Surrogate-model predictions

ordered Cs0.5Rb0.5GeCl3 (#205), (100) slab by ML-r²SCAN → ionization energy 6.2 eV
bilayer Mn3Te4 by ML-r²SCAN+rVV10 (remark: this method failed a lab check) → work of separation 0.51 J/m²
La3Ti8SbRu12 (Amm2) by ML-r²SCAN → shear modulus 65 GPa
Mo6ZnN6 (#225) by ML-r²SCAN → shear modulus 160 GPa
Sn2RuSc6 (#189) by ML-r²SCAN → phonon-limited resistivity at 300 K 100 μΩ cm
monolayer ZrS2 on Cu(111) by ML-r²SCAN+rVV10 with HSE06 band edges (remark: this method failed a lab check) → electron barrier 0.3 eV
Ir(111) on Y2Si2O7(110) (thortveitite structure) by ML-r²SCAN+rVV10 with HSE06 band edges → electron barrier 3.0 eV
Ti0.53Zr0.27Mg0.2 glass by ML-r²SCAN (remark: a learned potential made the glass) → formation energy 0.2 eV/atom